ML estimates for possibly hypothetical materials (not simulated directly).

We ran ML-r2SCAN on YZn$_2$Si in No. 62 and found that its absorptance averaged over the solar spectrum in the opaque limit is 45.4 %.
We ran ML-r2SCAN on NbBi$_5$Ti$_4$ in No. 123 and found that its elastic tensor component C$_{13}$ is 34 GPa.
When Pt3Pb2S2 in Cmcm is calculated with ML-r2SCAN, the interband part of Im ε(ω) at a photon energy of 3 eV is 14.2.
We ran ML-r2SCAN on ScMn$_2$Pd$_9$ in No. 123 and found that its optical absorption per unit volume of a small spherical particle in water between 400 and 700 nm is 11.7 μm²/μm³.